ML-r²SCAN gives iron diselenide (FeSe₂) (P-3m1) a vibrational Helmholtz energy A_vib at 100 K of 26 meV per atom.
ML-r²SCAN gives Fr₂KAlO₃ (Cmme) a net magnetization of 0.00 Bohr magnetons per atom.
ML-r2SCAN+rVV10 gives Cs₂NaInAs₂ (Ibam) an energy separation between the two highest valence bands of 0.06 eV.
ML-r²SCAN predicts that MgSi(BO₃)₂ (R-3) (at 300 K) has a 90% quantile of the κL-weighted phonon frequency distribution of 358 cm⁻¹.